Neural-network predictions for materials that may not exist

At the ML-HSE06 + spin-orbit coupling level, InxGa1−xAs (x = 0.0625)/InxAl1−xP (x = 0.75) on GaAs(001) (remark: this method failed a lab check) shows an electron barrier from the first layer into the second of 0.29 eV.
According to ML-r2SCAN, AlN(0001) contacted by ZrZn has an interface energy of 1.86 J/m².